Output of a DFT surrogate for real and hypothetical materials (not calculations):

an ML model of the study of adsorption in HSE06+D4 (starting from r2SCAN's structures) run on (001) BiTaO4 surface (P2/c) finished: HSE06-D4 adsorption energy of CO = -0.29 eV
ML-RPBE run on (10-10) Cs3Sc8Zr4O8N8 surface (P321) finished: RPBE ΔE_ads(*H) = -0.56 eV
an ML model of the study of adsorption in HSE06 (starting from r2SCAN+rVV10's structures) run on (010) Ti5CuCo6 surface (Cmmm) finished: E_ads of CO (HSE06) = -2.41 eV
an ML model of the study of adsorption in HSE06+D4 (starting from r2SCAN's structures) run on Y8NSe3S3 (R-3m), (10-14) surface finished: ΔE_H* (HSE06+D4) = -0.98 eV
ML-RPBE run on (100) Ca20Mg6Sn2Rh7 surface (Pm-3n) finished: RPBE ΔE_ads(*O) = -2.29 eV
ML-RPBE run on CrNi5Be2 (Cmmm), (110) surface finished: adsorption energy of CO calculated with the RPBE functional = -1.65 eV
an ML model of the study of adsorption in HSE06+D4 (starting from r2SCAN's structures) run on (0001) YNi2Ga surface (P63/mmc) finished: HSE06-D4 adsorption energy of CO = -2.36 eV
an ML model of the study of adsorption in HSE06+D4 (starting from r2SCAN's structures) run on (101) CrMn2CuN surface (P-4m2) finished: ΔE_O* (HSE06+D4) = -1.23 eV